## C₃H₃MnLiO₆ (P2₁3)
ML-DFT-HSE06 results
optical index n: 1.489

## Y₂SiP₄O₁₅ (P2₁2₁2)
ML-DFT-r2SCAN results
optical index n: 1.585

## Np₂Th₂N₇ (Fd3̄m)
ML-DFT-r2SCAN results
optical index n: 3.30

## BiCo₂Y₉O₁₈ (P1̄)
ML-HSE06, on the structure from r2SCAN, of the electrons alone, at long wavelengths results
optical index n: 2.08

## PtCr₃Br₁₂ (P2₁)
ML-DFT-HSE06 results
optical index n: 2.17

## Sr₄Te₃S (P2/c)
ML-r2SCAN and r2SCAN+rVV10 results
optical index n: 2.28

## MnPb₂O₃ (C2/c)
ML-r2SCAN+U and HSE06 results
optical index n: 2.44

## PdSe (P42/mbc)
ML-DFT-r2SCAN results
optical index n: 4.50

## ZnRbF₃ (P6₃/mmc)
ML-DFT-r2SCAN results
optical index n: 1.518

## MgCaAg₂I₆ (P2₁)
ML-r2SCAN, of the electrons alone, at long wavelengths results
optical index n: 2.04

## BeGa4S5 (P-3m1)
ML-HSE06+D3, of the electrons alone, at long wavelengths results
optical index n: 2.36

## Tb₃Si₂S₈Br (C2/c)
ML-DFT-r2SCAN results
optical index n: 2.41

## NiNaGe₂F₁₁ (P1̄)
ML-r2SCAN and HSE06 results
optical index n: 1.430

## Sr₃Ge₆O₉N₄ (P3)
ML-DFT-HSE06 results
optical index n: 1.80

## BiNaSe₂ (C2/c)
ML-r2SCAN, of the electrons alone, at long wavelengths results
optical index n: 3.21

## FeIn2SnN4 (Pc)
ML-r2SCANh, of the electrons alone, at long wavelengths results
optical index n: 2.83